Surrogate-model predictions

surrogate r²SCAN+rVV10 predicts that LaPb<sub>3</sub>(111) grown on WTe<sub>2</sub>(001) has a work of separation per unit area of 0.63 J/m2.
surrogate r²SCAN+rVV10 predicts that Im-3m Na(100) on P63/mmc RhTe(10-10) has a work of separation per unit area of 1.24 J/m2.
surrogate r²SCAN+rVV10 gives Mo(110) grown on NaYS<sub>2</sub>(0001) (remark: this method failed a lab check: work of separation) a work of separation per unit area of 0.41 J/m2.
surrogate r²SCAN+rVV10 predicts that Sr(111) on top of α-MoB-structured WB(110) (remark: this method has passed no lab check, and failed one on pairs that react) has an interface separation energy of 2.1 J/m2.
surrogate r²SCAN+rVV10 gives P42/mnm TaO2(100) on Im-3m W(110) a work of separation per unit area of 2.38 J/m2.
surrogate r²SCAN+rVV10 gives barium hexafluorostannate (01$\bar{1}$2) with a Fe$_3$Al$_2$Si$_4$(010) overlayer (remark: this method failed a lab check: work of separation) a work of separation per unit area of 1.79 J/m2.
surrogate r²SCAN+rVV10 gives TbAs(100) grown on cubic CdS(100) (remark: this method failed a lab check: work of separation) a work of separation per unit area of 1.04 J/m2.
surrogate r²SCAN+rVV10 gives NiGe(001) grown on HoMg(100) a work of separation per unit area of 2.98 J/m2.
surrogate r²SCAN+rVV10 gives Ta<sub>3</sub>AlC<sub>2</sub>(0001) grown on Nb<sub>3</sub>Sn(110) a work of separation per unit area of 4.66 J/m2.
surrogate r²SCAN+rVV10 gives La<sub>2</sub>O<sub>2</sub>S(0001) grown on Ge<sub>2</sub>Sb<sub>2</sub>Te<sub>5</sub>(0001) a work of separation per unit area of 0.44 J/m2.
surrogate r²SCAN+rVV10 gives Ta<sub>2</sub>C(01-11) grown on monoclinic Ga<sub>2</sub>O<sub>3</sub>(100) (remark: this method failed a lab check: work of separation) a work of separation per unit area of 1.95 J/m2.
surrogate r²SCAN+rVV10 predicts that Nb<sub>2</sub>Se(001) grown on NbGe<sub>2</sub>(10-10) has a work of separation per unit area of 1.89 J/m2.
surrogate r²SCAN+rVV10 predicts that Ga(010) on top of TaN-terminated TaN(11−21) (ε-TaN type) (remark: this method has passed no lab check, and failed one on pairs that react) has an interface separation energy of 2.3 J/m2.
surrogate r²SCAN+rVV10 predicts that HgIn(01-12) grown on CuInTe<sub>2</sub>(103) (remark: this method failed a lab check: work of separation) has a work of separation per unit area of 0.82 J/m2.
surrogate r²SCAN+rVV10 gives Cr<sub>3</sub>C<sub>2</sub>(001) grown on PtSn<sub>2</sub>(111) a work of separation per unit area of 2.29 J/m2.
surrogate r²SCAN+rVV10 predicts that NbRu(101) grown on ScPdSb(100) (remark: this method failed a lab check: work of separation) has a work of separation per unit area of 2.52 J/m2.
surrogate r²SCAN+rVV10 gives CdTe(111)A grown on LaCuOS(101) a work of separation per unit area of 0.68 J/m2.
surrogate r²SCAN+rVV10 predicts that Pd<sub>2</sub>Si(10-10) grown on SnSe(010) [Cmcm] (remark: this method failed a lab check: work of separation) has a work of separation per unit area of 1.2 J/m2.
surrogate r²SCAN+rVV10 gives Hf<sub>2</sub>Si(001) grown on VIr<sub>3</sub>(111) a work of separation per unit area of 5.16 J/m2.
surrogate r²SCAN+rVV10 gives Fm-3m ZrN(100) on P42/mnm MgSb2O6(100) (remark: this method failed a lab check: work of separation) a work of separation per unit area of 3 J/m2.
surrogate r²SCAN+rVV10 predicts that In(101) on top of YB-terminated aluminium diboride-structured YB<sub>2</sub>(11−21) (remark: this method has passed no lab check, and failed one on pairs that react) has an interface separation energy of 1.55 J/m2.
surrogate r²SCAN+rVV10 predicts that cubic CsPbBr<sub>3</sub>(110) grown on BaO(100) has a work of separation per unit area of 0.29 J/m2.
surrogate r²SCAN+rVV10 gives LiBr(100) grown on MgAs<sub>4</sub>(100) a work of separation per unit area of 0.22 J/m2.
surrogate r²SCAN+rVV10 predicts that bcc W(100) grown on LiBr(100) (remark: this method failed a lab check: work of separation) has a work of separation per unit area of 0.58 J/m2.